Machine-learning estimates, not calculations

We ran surrogate r2SCAN+rVV10 on BaSiN2(010) with a V3B2(100) overlayer (remark: this method failed a lab check: work of separation) and found that its interfacial work of separation is 0.78 J/m^2.
We ran surrogate r2SCAN+rVV10 on Sb2Te3(0001) with an Y2C(0001) overlayer (remark: this method failed a lab check: work of separation) and found that its interfacial work of separation is 1.98 J/m^2.
When BiOI(001) with a HfH2(101) overlayer is calculated with surrogate r2SCAN+rVV10 (remark: this method failed a lab check: work of separation), the interfacial work of separation is 0.44 J/m^2.
We ran surrogate r2SCAN+rVV10 on P42/mnm TaO2(110) on P63/mmc Tc(0001) and found that its interfacial work of separation is 2.43 J/m^2.